Machine-learning estimates, not calculations

compound  theory  remark  separation work [J/m^2]
Cu2CdGeTe4(110) [I-42m] with a CsAu(110) [Pm-3m] overlayer  surrogate r2SCAN+rVV10  -  0.73
R-3m HgIn(01-12) on Fm-3m NaH(100)  surrogate r2SCAN+rVV10  this method failed a lab check: work of separation  0.46
CoSn2(100) [I4/mcm] with a Ta2N(0001) [P-31m] overlayer  surrogate r2SCAN+rVV10  -  3.25
BaCu2Se2(001) [Pnma] with an YCu5(10-10) [P6/mmm] overlayer  surrogate r2SCAN+rVV10  this method failed a lab check: work of separation  2.74